At the ML-HSE06 with spin–orbit coupling level, the In0.8125Al0.1875As0.625Sb0.375/AlGaSb (87.5% Al) heterojunction, strained to InP (110) (remark: this method failed a lab check) shows a valence band offset (first layer relative to the second layer) of 0.0 eV. According to ML-HSE06 with spin–orbit coupling, the GaP/InAsP (50% P) heterojunction, strained to InP (001) (remark: this method failed a lab check) has a valence band offset (first layer relative to the second layer) of 0.1 eV.